Estimated by a model fitted to DFT

Task: estimate the ML-predicted HSE06 result for one Nb atom in place of a host Y atom next to a single Lu atom replacing Y in cubic Y2O3 [Ia-3] (remark: shallow levels aren't counted).
Answer: +1/0 ionization level above the VBM 4.14 eV

Task: estimate the estimated HSE06 result for the Cu_i-Ni_i complex in alpha-Al2O3 [R-3c] (remark: shallow levels aren't counted).
Answer: position of the +2/+1 level above the VBM 3.86 eV

Task: estimate the ML-HSE06 result for a single O atom replacing Sn and an interstitial C atom side by side in litharge-type SnO.
Answer: E_B (neutral) 1.52 eV

Task: estimate the ML-estimated HSE06 result for substitutional carbon on the silicon sublattice beside aluminum on the germanium site in zinc-blende SiGe [F-43m] (an ordered alloy).
Answer: binding energy (positive if they attract) (Fermi level at mid-gap) 0.38 eV

Task: estimate the ML-estimated HSE06 result for the nearest-neighbour configuration of substitutional Nb on the Hf site and the Nb-on-Hf substitution in baddeleyite-type HfO2.
Answer: Fermi-level-dependent binding energy at mid-gap -0.13 eV

Task: estimate the estimated HSE06 result for a complex of Ca substituting for Zr and Mo on the Zr site in monoclinic ZrO2 [P21/c].
Answer: reaction energy gain for Ca_Zr(0) + Mo_Zr(+2) → Ca_Zr–Mo_Zr(+2) 0.28 eV

Task: estimate the ML-predicted HSE06 result for one H atom in an interstitial position paired with an interstitial Mn atom at nearest-neighbour distance in wurtzite AlN.
Answer: binding energy of the neutral pair 2.37 eV

Task: estimate the surrogate HSE06 result for a complex of vanadium at an interstitial site and Bi on a lattice site in Si.
Answer: association energy (E$_{F}$ at midgap, positive if bound) -0.15 eV

Task: estimate the ML-r2SCAN result for vacancy-mediated Ag_N (V_N partner) in TiN [Fm-3m] (rock-salt).
Answer: hopping barrier for long-range diffusion 3.61 eV

Q: What does ML-estimated r2SCAN give for interstitial Cu diffusion in Sc2O3 [Ia-3] (bixbyite, charge +1)?
A: The migration barrier is 0.83 eV.

Q: What does surrogate HSE06 give for mobile interstitial F in the +1 charge state in wurtzite ZnO?
A: The migration energy is 1.9 eV.

Task: estimate the ML-predicted HSE06 result for Sr on the Hf sublattice as a nearest neighbour of Ti on the Hf sublattice in Hf0.5Zr0.5O2 in hafnia's polar orthorhombic form, with Hf and Zr in alternate (001) planes (remark: shallow levels aren't counted).
Answer: transition level below conduction band (-2/-3) 1.37 eV

Q: What does ML-estimated HSE06 give for a complex of chlorine on the oxygen site and germanium substituting for lanthanum in A-La2O3?
A: The binding energy (positive if they attract) (Cl_O(+1) + Ge_La(-1) → Cl_O–Ge_La(0)) is 0.96 eV.

Task: estimate the surrogate HSE06 result for a complex of P on the O site and interstitial Li in cassiterite (SnO2) (remark: shallow levels aren't counted).
Answer: charge transition level (+1/0) below the conduction band minimum 1.03 eV

Q: What does surrogate HSE06 give for the Be_C-Sc_Si complex in 4H-SiC?
A: The reaction energy gain for Be_C(-1) + Sc_Si(-1) → Be_C–Sc_Si(-2) is -0.08 eV.

Task: estimate the ML-predicted r2SCAN result for the +4 state of Zr atom at an interstitial site in Cu2O [Pn-3m] (cuprite).
Answer: hopping barrier for long-range diffusion 1.22 eV

Task: estimate the ML-predicted HSE06 result for S on O's site next to Zn on Mg's site in periclase (MgO).
Answer: fixed-charge binding energy for S_O(0) + Zn_Mg(0) → S_O–Zn_Mg(0) 0.63 eV

Task: estimate the ML-HSE06 result for the nearest-neighbour configuration of the Sn-on-Ga substitution and the Ta_Ga substitutional defect in zinc-blende GaAs [F-43m].
Answer: binding energy for E_F pinned at mid-gap -0.19 eV

Q: What does surrogate HSE06 give for C substituting for O with interstitial H as its nearest neighbour in bromellite (BeO) (remark: shallow levels aren't counted)?
A: The 0/-1 level relative to the VBM is 3.39 eV.

Q: What does surrogate HSE06 give for the B_Zn-V_In pair in crystalline InGaZnO4, with Ga and Zn ordered in rows?
A: The binding energy (attraction positive) for B_Zn(+1) + v_In(-2) → B_Zn–v_In(-1) is 1.1 eV.

Task: estimate the estimated HSE06 result for mobile interstitial Be, q = +2 in cubic BN.
Answer: migration enthalpy 1.73 eV

Task: estimate the surrogate HSE06 result for the As_Ga substitutional defect next to an interstitial Cr atom in In0.5Ga0.5As, with In and Ga in alternate (001) planes (the real alloy is mostly random).
Answer: pair binding energy (As_Ga(0) + Cr_i(+1) → As_Ga–Cr_i(+1)) 0.75 eV

Task: estimate the ML-predicted HSE06 result for the Cd_Ga-La_Ga complex in β-Ga2O3 (remark: shallow levels aren't counted).
Answer: transition level for +1/0 relative to the VBM 0.65 eV

Q: What does ML-predicted HSE06 give for one Nb atom in place of a host Sr atom as a nearest neighbour of Zr occupying one Sr site in tetragonal SrTiO3?
A: The binding energy with the Fermi level at the host's own trapped hole's level is 0.02 eV.

Task: estimate the estimated r2SCAN result for vacancy-mediated boron diffusion in Pt [Fm-3m] (fcc, on Pt's site, paired with a vacancy of Pt).
Answer: migration barrier 0.79 eV

Q: What does surrogate HSE06 give for N at a site normally held by O adjacent to a single Na atom replacing Al in rhombohedral LaAlO3?
A: The binding energy (positive if they attract) (N_O(-1) + Na_Al(-2) → N_O–Na_Al(-3)) is -0.71 eV.

Task: estimate the estimated HSE06 result for the Ag_Ga-Ga_i complex in wurtzite GaN [P63mc].
Answer: complex binding energy, Ag_Ga(-2) + Ga_i(+3) → Ag_Ga–Ga_i(+1) 4.51 eV

Task: estimate the surrogate HSE06 result for the As_C-N_i complex in C [Fd-3m].
Answer: reaction energy gain for As_C(+1) + N_i(-1) → As_C–N_i(0) 1.54 eV

Q: What does surrogate HSE06 give for As on the O sublattice in the first coordination shell of Mg at a site normally held by Ti in rutile TiO2 [P42/mnm] (remark: shallow levels aren't counted)?
A: The E(+5/+3) − E_VBM is 1.17 eV.

Q: What does ML-estimated HSE06 give for the nearest-neighbour configuration of a single Be interstitial and an extra Ni atom between lattice sites in germanium?
A: The binding energy in the neutral charge state is 0.43 eV.

Q: What does ML-estimated HSE06 give for Fe in interstitial configuration in the +2 charge state in YOF (rhombohedral)?
A: The migration energy is 2.14 eV.

Task: estimate the surrogate HSE06 result for K in place of one In atom next to a Cu interstitial in cubic In2O3 (remark: shallow levels aren't counted).
Answer: energy of the 0/-1 transition above the valence band top 2.22 eV